A fitted model's guesses for possibly hypothetical materials (not first-principles results):

When monoclinic Hf2Te (001) on a cubic YMg (111) substrate is calculated with ML-r²SCAN+rVV10, the contact potential across the interface is 0.62 eV. We ran ML-r²SCAN+rVV10 on Fm-3m HoTe(100) on Pmmn Cu3Ge(100), fit 4 and found that its contact potential across the interface is -1.54 eV. When C49 zirconium disilicide (010) on a monoclinic Hf2Te (100) substrate is calculated with ML-r²SCAN+rVV10, the contact potential across the interface is 0.68 eV. When Pm-3m YMg(110) on Fd-3m YPt2(110) is calculated with ML-r²SCAN+rVV10, the contact potential across the interface is -0.72 eV. When hexagonal LaCu2 (10-11) on a hexagonal niobium gallium carbide (0001) substrate, fit 2 is calculated with ML-r²SCAN+rVV10, the contact potential across the interface is -1.51 eV. When cubic SrHg (100) on a face-centered cubic gold (111) substrate is calculated with ML-r²SCAN+rVV10, the contact potential across the interface is -1.93 eV. When body-centered cubic sodium (100) on an orthorhombic scandium monogermanide (001) substrate is calculated with ML-r²SCAN+rVV10, the contact potential across the interface is -1.05 eV. We ran ML-r²SCAN+rVV10 on α-Ta (110) on a β-Ta2N (10-10) substrate and found that its contact potential across the interface is 0.69 eV. We ran ML-r²SCAN+rVV10 on rhombohedral diyttrium carbide (0001) on a L12 trinickel silicide (111) substrate and found that its contact potential across the interface is -1.19 eV. When Pm-3m YPt3(100) on Cmce Ga(111) is calculated with ML-r²SCAN+rVV10, the contact potential across the interface is 1.02 eV. We ran ML-r²SCAN+rVV10 on rhombohedral molybdenum diboride (01-12) on a hexagonal Ti2GaC (0001) substrate and found that its contact potential across the interface is -0.24 eV. We ran ML-r²SCAN+rVV10 on cubic lanthanum antimonide (100) on an orthorhombic Zr3AlN (010) substrate and found that its contact potential across the interface is -0.12 eV. When I4/mmm Mn3Ga(112) on P42/mnm MoO2(101) is calculated with ML-r²SCAN+rVV10, the contact potential across the interface is 1.08 eV. We ran ML-r²SCAN+rVV10 on hexagonal Zr5Ge3 (10-10) on a trigonal dititanium oxide (01-11) substrate and found that its contact potential across the interface is 0.06 eV. We ran ML-r²SCAN+rVV10 on Pm-3m NbO(100) on Fm-3m DyH2(111) and found that its contact potential across the interface is 0.33 eV. When I4/mmm In(101) on P-6m2 MoP(0001), fit 2 is calculated with ML-r²SCAN+rVV10, the contact potential across the interface is -0.26 eV. When P4/mmm NbRu(110) on P63/mmc AuSn(0001) is calculated with ML-r²SCAN+rVV10, the contact potential across the interface is -0.03 eV. When R-3m PdCoO2(01-15) on Pm-3m Cu3Au(110) is calculated with ML-r²SCAN+rVV10, the contact potential across the interface is 0.28 eV. When orthorhombic CaAg (010) on a fcc copper (100) substrate, fit 4 is calculated with ML-r²SCAN+rVV10, the contact potential across the interface is -1.82 eV. When D8m pentatungsten trisilicide (101) on a tetragonal niobium phosphide (001) substrate, fit 3 is calculated with ML-r²SCAN+rVV10, the contact potential across the interface is 0.48 eV. When α-Ta (100) on a hexagonal Pt2Si3 (0001) substrate is calculated with ML-r²SCAN+rVV10, the contact potential across the interface is -0.42 eV. We ran ML-r²SCAN+rVV10 on hexagonal holmium (0001) on a monoclinic CuAl (11-2) substrate and found that its contact potential across the interface is -0.97 eV. When cubic NiMnSb (110) on a hexagonal LaCu2 (0001) substrate is calculated with ML-r²SCAN+rVV10, the contact potential across the interface is 0.28 eV. We ran ML-r²SCAN+rVV10 on Pmmn TaNi3(001) on Fm-3m Al(100) and found that its contact potential across the interface is 0.66 eV. We ran ML-r²SCAN+rVV10 on D019 trititanium aluminide (0001) on a hexagonal tantalum diboride (0001) substrate and found that its contact potential across the interface is -1.12 eV. We ran ML-r²SCAN+rVV10 on cubic lanthanum tristannide (100) on a cubic niobium carbide (100) substrate and found that its contact potential across the interface is -0.09 eV. We ran ML-r²SCAN+rVV10 on orthorhombic BaPd (010) on a NaCl-type thorium monophosphide (100) substrate and found that its contact potential across the interface is -0.72 eV. We ran ML-r²SCAN+rVV10 on inverse perovskite Ti3InN (100) on a tetragonal Y2BiO2 (001) substrate and found that its contact potential across the interface is -0.89 eV. When orthorhombic dinickel silicide (100) on a cubic titanium nitride (100) substrate is calculated with ML-r²SCAN+rVV10, the contact potential across the interface is 1.76 eV. When hexagonal niobium nitride (10-10) on a titanium disilicide (111) [Fddd] substrate, fit 2 is calculated with ML-r²SCAN+rVV10, the contact potential across the interface is 1.02 eV. When tetragonal MnIr (112) on a tetragonal V3B2 (110) substrate is calculated with ML-r²SCAN+rVV10, the contact potential across the interface is -0.60 eV. We ran ML-r²SCAN+rVV10 on monoclinic CuAl (11-2) on a hexagonal holmium (0001) substrate, fit 2 and found that its contact potential across the interface is 1.02 eV.